Rough figures, taken from calculations and perturbed at random.

Within the approximate r2SCAN+rVV10 with HSE06 band edges approximation, the valence band lineup (ZnS measured from CeO$_{2}$) for the hexagonal ZnS(0001)A [4H polytype]/CeO$_{2}$(111) heterojunction takes the value about 1.14 eV.
For a system consisting of Mg migration by the vacancy mechanism in Nb (Im-3m, bcc, on Nb's site, paired with a vacancy of Nb), the approximate r2SCAN binding energy of the solute-vacancy pair (positive when bound) is 0.4 eV.
[approximate r2SCAN] The E$_{rel}$ (lowest found at r = 3.23 Å, q = +1, zero at the nearest pair) for the Ag-vacancy pair (Ag$_{Zn}$–Vac$_{O}$) in wurtzite ZnO (P6$_{3}$mc, hexagonal) is about 1.10 eV.
If approximate r2SCAN+rVV10 with HSE06 band edges is used for the Ag$_{2}$SiS$_{3}$(001)/MgF$_{2}$(100) heterojunction, the resulting conduction band lineup (Ag$_{2}$SiS$_{3}$ measured from MgF$_{2}$) is -2.1 eV.
Going by approximate r2SCAN, the E(impurity at interface) − E(impurity in bulk Ge) for Al in place of Ge or Si at the interface of Ge on Si(001) (0.84×10¹⁴ per cm²) should be about 0.14 eV.
Entry for diffusion of interstitial P in ordered zinc blende SiGe (q=+1): approximate r2SCAN three-dimensional migration energy = 0.3 eV.
For the Hf-N pair (Hf$_{Al}$–N$_{i}$) in wurtzite AlN, the pair binding energy (neutral defects, positive means attraction) expected from approximate HSE06 is 4.19 eV.
Checked the approximate HSE06 impurity transfer energy from bulk GaAs to bulk Al$_{0.5}$Ga$_{0.5}$As for Zn substituting for Al or Ga at the Al$_{0.5}$Ga$_{0.5}$As/GaAs(001) interface (1.56 × 10¹⁴ atoms per square centimeter) and got about 0.17 eV.
The approximate r2SCAN value of the E$_{f}$^vac for Vac$_{Mo}$-mediated Ge$_{Mo}$ diffusion in bcc Mo is about 3.07 eV.
Method: approximate r2SCAN+rVV10 with HSE06 band edges; property: valence band lineup (MoTeS measured from MgAl$_{2}$Se$_{4}$); structure: MgAl$_{2}$Se$_{4}$/MoTeS bilayer (remark: this method failed a lab check: barrier for holes); value: about -0.67 eV.
